ML estimates (not calculations).

* cubic Ta₂NiSbPd₃ [F-43m]: ML-r2SCAN plasma frequency 2.76 eV
* interface of KₓNa₁₋ₓTaO₃ (x = 0.5) with SrₓCa₁₋ₓSnO₃ (x = 0.5) grown on LaScO₃(001): an ML model of a dielectric-dependent hybrid+SOC (remark: this method failed a lab check) CBO (Sr₀.₅Ca₀.₅SnO₃ − K₀.₅Na₀.₅TaO₃) 0.13 eV
* Rb3Sb3US8 [R-3m]: ML-HSE06 predicted electronic band gap 2.04 eV
* hexagonal YGe₂Al₃ [P6/mmm]: ML-r2SCAN compression modulus 80 GPa
* NbGe6 [P21/c]: ML-r2SCAN ρ(300 K) 67 uOhm cm
* rhombohedral Mg₂AlSbO₆ [R-3]: ML-HSE06 predicted electronic band gap 5.27 eV
* 1L-Bi₂Se₃/Nb(110) interface: ML-r²SCAN+rVV10 with HSE06 band edges (remark: this method failed a lab check) n-type Schottky barrier height -0.42 eV
* trigonal Ga₃BS₆ [P31m]: ML-G0W0 with spin-orbit coupling predicted electronic band gap 2.61 eV
* hexagonal KCd(CO₃)F [P-6m2]: ML-r2SCAN (remark: without LO-TO splitting) highest Γ-point phonon frequency 1464 cm^-1
* tetragonal LaMg₂Al [P4/mmm]: ML-r2SCAN predicted electronic band gap 0.00 eV
* GeSb₂Te₄(0001)/BaH₂(001): ML-r²SCAN+rVV10 with HSE06 band edges VBO (GeSb₂Te₄ − BaH₂) 0.63 eV
* interface between Al(111) and SrSnO₃(001): ML-r²SCAN+rVV10 with HSE06 band edges n-type Schottky barrier height -0.11 eV
* tetragonal MnCuAs [P4/nmm]: ML-PBEsol ρ(300 K) 43.6 uOhm cm
* monoclinic ScY₃Se₆ [P2₁/m], Sc vacancy hopping, ion charge: 3, path: the easiest: ML-HSE06 on a learned potential's paths migration barrier 1.19 eV
* ZnFe20Cu3B8 [I4mm]: ML-r2SCAN compression modulus 189 GPa
* amorphous Hf0.6B0.4O1.8 on GaN: ML-r²SCAN with hybrid band edges (remark: a learned potential made the glass; this method failed a lab check) electron barrier height 2.59 eV